Estimates, from a fitted model

Lab notebook, p. 12: Ba0.85La0.15FeO2.71 (Pm-3m), ML-estimated lattice constant a = 4.236 Å